{"compound": "Al2Se2S", "space_group": "C2/m", "method": "ML-r2SCAN", "ε∞ (r2SCAN)": 5.16}
{"compound": "LaVO4", "space_group": "I41/amd", "method": "ML-r2SCAN", "ε∞ (r2SCAN)": 3.86}